Estimates for ideal, clean interfaces

We ran ML-r2SCAN+rVV10 on a film of FeRh (111) (Pm3̄m) on MoO₂ (101) (P4₂/mnm) and found that its work of separation per unit area is 2.85 J/m^2.
When CuZn (110) deposited on C-terminated Ti₃AlC (111) (antiperovskite type) is calculated with ML-r2SCAN+rVV10 (remark: this method has passed no lab check, and failed one on pairs that react), the interface separation energy is 3.05 J/m^2.
We ran ML-r2SCAN+rVV10 on Co (0001) deposited on Ti-terminated Ti₃SiC₂ (0001) (312 MAX type) (remark: this method has passed no lab check, and failed one on pairs that react) and found that its interface separation energy is 4.85 J/m^2.
We ran ML-r2SCAN+rVV10 on a film of Sn (110) (I4₁/amd) on MgAu (110) (Pm3̄m) and found that its work of separation per unit area is 1.42 J/m^2.
We ran ML-r2SCAN+rVV10 on Im-3m Na(110) on Pm-3m Ti3InN(111) and found that its work of separation per unit area is 1.24 J/m^2.
We ran ML-r2SCAN+rVV10 on Immm RbO(011) on Pm-3m CsAu(110) and found that its work of separation per unit area is 0.25 J/m^2.
When a film of Rh (111) (Fm3̄m) on SrHCl (001) (P4/nmm) is calculated with ML-r2SCAN+rVV10 (remark: this method failed a lab check: work of separation), the work of separation per unit area is 0.65 J/m^2.
When a film of Nb₃B₄ (001) (Immm) on PaIr₃ (100) (Pm3̄m) is calculated with ML-r2SCAN+rVV10, the work of separation per unit area is 5.15 J/m^2.
We ran ML-r2SCAN+rVV10 on a film of MnPt (110) (P4/mmm) on InTaO₄ (111̄) (P2/c) (remark: this method failed a lab check: work of separation) and found that its work of separation per unit area is 1.47 J/m^2.
When Fd-3m HfMo2(111) on Pnma SnSe(100) is calculated with ML-r2SCAN+rVV10 (remark: this method failed a lab check: work of separation), the work of separation per unit area is 2.96 J/m^2.
We ran ML-r2SCAN+rVV10 on a film of YAg (100) (Pm3̄m) on SnF₄ (001) (I4/mmm) (remark: this method failed a lab check: work of separation) and found that its work of separation per unit area is 5.16 J/m^2.
When a film of Sn (101) (I4₁/amd) on FeAl₆ (100) (Cmcm) is calculated with ML-r2SCAN+rVV10, the work of separation per unit area is 1.39 J/m^2.
We ran ML-r2SCAN+rVV10 on Rh (001) deposited on NbSi₂ (0001) (C40 type) (remark: this method has passed no lab check, and failed one on pairs that react) and found that its interface separation energy is 5.28 J/m^2.
We ran ML-r2SCAN+rVV10 on a film of YB₁₂ (100) (Fm3̄m) on MoO₃ (100) (Pnma) (remark: this method failed a lab check: work of separation) and found that its work of separation per unit area is 2.23 J/m^2.
When a film of Al₄C₃ (0001) (R3̄m) on Al₂O₃ (100) (C2/m) is calculated with ML-r2SCAN+rVV10, the work of separation per unit area is 0.78 J/m^2.
We ran ML-r2SCAN+rVV10 on a film of ScB₂ (112̄0) (P6/mmm) on BaAg₅ (101̄0) (P6/mmm) and found that its work of separation per unit area is 2.08 J/m^2.
When Pnma Co2Si(101) on P-62m CaAgP(10-10) is calculated with ML-r2SCAN+rVV10 (remark: this method failed a lab check: work of separation), the work of separation per unit area is 3.07 J/m^2.
When a film of ScRh₃ (111) (Pm3̄m) on PdF₄ (100) (Fdd2) is calculated with ML-r2SCAN+rVV10 (remark: this method failed a lab check: work of separation), the work of separation per unit area is 4.86 J/m^2.
We ran ML-r2SCAN+rVV10 on Ca (111) deposited on NbC (001) (rock salt type) (remark: this method has passed no lab check, and failed one on pairs that react) and found that its interface separation energy is 1.88 J/m^2.
When a film of Mo (111) (Im3̄m) on YAg (111) (Pm3̄m) is calculated with ML-r2SCAN+rVV10, the work of separation per unit area is 3.04 J/m^2.
We ran ML-r2SCAN+rVV10 on P63/mmc AuSn(10-10) on R32 Ni3Se2(10-11) and found that its work of separation per unit area is 1.04 J/m^2.
When a film of Nb (100) (Im3̄m) on OsSi (100) (P2₁3) is calculated with ML-r2SCAN+rVV10 (remark: this method failed a lab check: work of separation), the work of separation per unit area is 5.28 J/m^2.
When a film of Ti₃AlN (110) (Pm3̄m) on LaLuO₃ (001) (Pnma) is calculated with ML-r2SCAN+rVV10 (remark: this method failed a lab check: work of separation), the work of separation per unit area is 2.54 J/m^2.
We ran ML-r2SCAN+rVV10 on a film of TbMg (110) (Pm3̄m) on Mo (110) (Im3̄m) and found that its work of separation per unit area is 3.03 J/m^2.
We ran ML-r2SCAN+rVV10 on a film of CrO₂ (110) (P4₂/mnm) on YVO₄ (100) (I4₁/amd) (remark: this method failed a lab check: work of separation) and found that its work of separation per unit area is 1.43 J/m^2.
When a film of NdCd (111) (Pm3̄m) on PrHg (111) (Pm3̄m) is calculated with ML-r2SCAN+rVV10, the work of separation per unit area is 2.53 J/m^2.
We ran ML-r2SCAN+rVV10 on I41/amd Sn(110) on Pm-3m YPt3(110) and found that its work of separation per unit area is 3.39 J/m^2.
When a film of Ru₇B₃ (0001) (P6₃mc) on BaF₂ (111) (Fm3̄m) is calculated with ML-r2SCAN+rVV10 (remark: this method failed a lab check: work of separation), the work of separation per unit area is 1.02 J/m^2.
We ran ML-r2SCAN+rVV10 on a film of NbAu₂ (101̄0) (P6/mmm) on YMg (110) (Pm3̄m) and found that its work of separation per unit area is 3.09 J/m^2.
We ran ML-r2SCAN+rVV10 on a film of Pd (100) (Fm3̄m) on YSi₂ (101̄0) (P6/mmm) and found that its work of separation per unit area is 5.14 J/m^2.
We ran ML-r2SCAN+rVV10 on a film of La₂O₂S (011̄1) (P3̄m1) on LaSF (101) (P4/nmm) and found that its work of separation per unit area is 1.17 J/m^2.
When a film of BaTiO₃ (100) (P4mm) on RbHoS₂ (0001) (R3̄m) is calculated with ML-r2SCAN+rVV10, the work of separation per unit area is 0.44 J/m^2.